All results below come from a machine-learned surrogate that estimates what the named method would give; none is a calculation or measurement. Some random noise has been added.

The predicted pair binding energy for neutral defects (positive = bound) for Al on Sn's site next to interstitial Zn in rutile SnO2 (P42/mnm), using ML-DFT-HSE06, is 2.74 eV.
The ML-DFT-r2SCAN data give the film-substrate work of separation (including relaxation, with the impurity remaining on the surface where it is more stable) for the Ag(001)/GeO2(100) (rutile type) boundary decorated with 1.2e15 Cl atoms per square centimetre (remark: not checked against measurements) as about 0.1 J/m2.
Modelling the Ti interstitial at the plane of contact between ScNiSi and Si(111) (remark: an idealized interface) with ML-DFT-r2SCAN, one finds that the segregation energy (energy change on moving the dopant from inside the semiconductor to its most stable interface site) is -0.47 eV.
Result for an overlayer of Pb(001) on C40-structured TaSi2(10-11) with Mg at 1.67 monolayer coverage at the buried interface (remark: this method has passed no lab check, and failed one on pairs that react), ML-r²SCAN+rVV10 level, relaxed work of separation: 1.3 J/m2.
For a Ta_i-P_C pair in 4H-carborundum, we find the ML-DFT-HSE06 pairing energy (positive means attraction) for neutral pair from neutral constituents to be 0.90 eV.
